In7S10 (R32) / ML-DFT-r2SCAN / band gap pressure coefficient 27 meV/GPa
Ba6Hf3Sc7Ru3O30 (P21/m) / ML-DFT-r2SCAN / band gap pressure coefficient -6 meV/GPa